Estimates, from a fitted model

Ca2Ge2Al2O9    ML-estimated dielectric constant    9.9
Summary
GdGaS3 (Pnma, #62)
ML-estimated static dielectric constant: 17